Estimates, from a fitted model

entry: BaNa0.9K0.1B5O9 | ML-estimated band-gap energy | 4.8 eV
Lab notebook, p. 12: Gd2.95Nd0.05Sc1.994Cr0.006Ga3O12, ML-estimated hardness = 1095 HV
Lab notebook, p. 12: BaSc2Se4, ML-estimated bandgap = 2.1 electron-volts
Near room temperature, the ML-estimated enthalpy of formation ΔH_f of C2Pt is 0.36 eV/atom.
In contrast, tricobalt nitride has an ML-estimated hardness H of 11.4 GPa.
Near room temperature, the ML-estimated fundamental band gap of K3SiBO5 is 5.4 eV.
Ta0.65W0.35 datasheet
ML-estimated bulk modulus K (typ.): 208 GPa
Actually the ML-estimated indentation hardness of MnFeSi is 800 HV.
Thanks — so La3TaFe8 (P63/mmc) has an ML-estimated a-axis lattice constant of 5.60 Angstrom, right?
The ML-estimated band gap of Sr2YTaO5.64S0.36 (space group P21/c, monoclinic) (room temperature) is 4.4 electron volts.
The ML-estimated volume per atom V₀ of Mg6Sb6Se2O25 lies near 12.95 Å³.
<!-- antimony nitride ML-estimated high-frequency dielectric constant: 9.8 -->